Approximate values: calculated results with some random noise added.

The table lists the approximate HSE06 binding energy (neutral pair from neutral constituents, positive = bound) for Ge on La's site next to N on O's site in hexagonal La2O3 (P-3m1) as 2.81 eV.
For a complex of La substituting for Ca and a missing F atom in fluorite calcium difluoride, we find the approximate HSE06 binding energy (neutral pair from neutral constituents, positive = bound) to be about 0.76 eV.
We report the approximate HSE06 binding energy (neutral pair from neutral constituents, positive = bound) for a complex of F substituting for O and Sb substituting for Sn in rutile tin(IV) oxide (P42/mnm) as about -0.40 eV.
Using approximate HSE06, we find that the binding energy (neutral pair from neutral constituents, positive = bound) for a complex of Ba substituting for Hf and C substituting for O in monoclinic hafnium(IV) oxide (P21/c) (remark: the host may rearrange around Ba_Hf(0)) is about 5.16 eV.
For a complex of Mg substituting for Al and N substituting for O in alpha-aluminum(III) oxide (R-3c), the approximate HSE06 binding energy (neutral pair from neutral constituents, positive = bound) is 1.0 eV.
We report the approximate HSE06 binding energy (neutral pair from neutral constituents, positive = bound) for a complex of a substitutional Bi atom and interstitial F in elemental silicon (Si) as about 1.5 eV.
The binding energy (neutral pair from neutral constituents, positive = bound) obtained with approximate HSE06 for a complex of Al substituting for Hf and interstitial Cu in monoclinic hafnium(IV) oxide is about 5.15 eV.
For a complex of a substitutional Al atom and a substitutional B atom in diamond (carbon), approximate HSE06 gives the binding energy (neutral pair from neutral constituents, positive = bound) as 2.84 eV.
For a system consisting of As on Si's site next to Sn on Ge's site in zinc-blende SiGe (F-43m, an ordered alloy) (remark: As_Si–Sn_Ge(+1) can rearrange into a lower defect; Sn_Ge(0) can rearrange into a lower defect), the approximate HSE06 binding energy (neutral pair from neutral constituents, positive = bound) is -0.33 eV.
Within the approximate HSE06 approximation, the binding energy (neutral pair from neutral constituents, positive = bound) for a complex of Ga substituting for Si and interstitial O in 4H-carborundum takes the value 1.2 eV.
With exchange and correlation described by approximate HSE06, the binding energy (neutral pair from neutral constituents, positive = bound) for Ge on Zr's site next to Y on Zr's site in monoclinic ZrO2 (P21/c) is 0.6 eV.
Question: For a complex of Al substituting for Si and Sc substituting for Si in 4H-carborundum, what is the binding energy (neutral pair from neutral constituents, positive = bound) in approximate HSE06? Answer: about 0.8 eV.
For a complex of a missing As atom and a missing B atom in cubic boron monoarsenide (remark: v_As–v_B can rearrange into a lower defect; v_As(0) can rearrange into a lower defect), the binding energy (neutral pair from neutral constituents, positive = bound) expected from approximate HSE06 is 2.8 eV.
The short answer is that the approximate HSE06 binding energy (neutral pair from neutral constituents, positive = bound) for a complex of Be substituting for Ga and Be substituting for Ga in beta-gallium sesquioxide (C2/m) is -0.07 eV.
